A fitted model's guesses for real and hypothetical materials (not simulated directly).

Crystal	Space group	Method	Bulk resistivity times mean free path along the axis where the product is largest [×10⁻¹⁶ Ω m²]
Y₄RhBi	C2/c	ML-DFT (r2SCAN)	51
NiGe₆Er₂	Fmmm	ML-DFT (r2SCAN)	43
Ir₅ScAl₆	Cmmm	ML-DFT (r2SCAN)	25
Y₃Mn₉NiAg₃Pd₁₉	Pmm2	ML-DFT (r2SCAN)	41
ordered Mg₁.₅Cd₁.₅Rh	R3m	ML-DFT (r2SCAN)	16
Pb₁₅RhTe₂₄	P1	ML-r2SCAN+rVV10	214
Mg2Rh	I4/mcm	ML-DFT (r2SCAN)	16
Sc₆RuSn₂	P6̄2m	ML-DFT (r2SCAN)	56
SrY₄Se₆	Cmcm	ML-r2SCAN+rVV10	244
Pd₅PTe₅	C2/m	ML-r2SCAN+rVV10	26
In3Ge2	P21/m	ML-DFT (r2SCAN)	32
AsScPd6	P4/mmm	ML-DFT (r2SCAN)	25